Approximate values from a learned model for materials that may not exist (not first-principles results)

## CrCo2Ga contact on Ge(100)
ML-r2SCAN with HSE06 band edges results
remark: this method failed a lab check
Schottky barrier Φn: 0.5 eV

## MnNi3 contact on Si(110)
ML-r2SCAN with HSE06 band edges results
remark: this method failed a lab check
Schottky barrier Φn: 0.5 eV

## V3Si contact on H-terminated diamond(111)
ML-r2SCAN with HSE06 band edges results
remark: this method failed a lab check
Schottky barrier Φn: 4.8 eV

## TiIr3 contact on AlGaN2(000-1)
ML-r2SCAN with HSE06 band edges results
remark: this method failed a lab check
Schottky barrier Φn: 2.1 eV

## MoAl5 contact on InAs(100)
ML-r2SCAN with HSE06 band edges results
remark: this method failed a lab check
Schottky barrier Φn: -0.5 eV

## MgY contact on AlN(0001)
ML-r2SCAN with HSE06 band edges results
remark: this method failed a lab check
Schottky barrier Φn: 2.5 eV

## ScNi2 on ZnS(110)
ML-r2SCAN with HSE06 band edges results
remark: this method failed a lab check
Schottky barrier Φn: 1.0 eV

## YIr2 contact on H-terminated diamond(110)
ML-r2SCAN with HSE06 band edges results
remark: this method failed a lab check
Schottky barrier Φn: 4.1 eV

## Lu5Si3 on Si(111), with segregated Pt
ML-r2SCAN with HSE06 band edges results
remark: this method failed a lab check
Schottky barrier Φn: 0.2 eV

## Cu2Sb contact on Si(100)
ML-r2SCAN with HSE06 band edges results
remark: this method failed a lab check
Schottky barrier Φn: 0.5 eV

## SrSi contact on GaN(000-1)
ML-r2SCAN with HSE06 band edges results
remark: this method failed a lab check
Schottky barrier Φn: 1.3 eV

## Fe2As contact on 4H-SiC(0001)
ML-r2SCAN with HSE06 band edges results
remark: this method failed a lab check
Schottky barrier Φn: 1.0 eV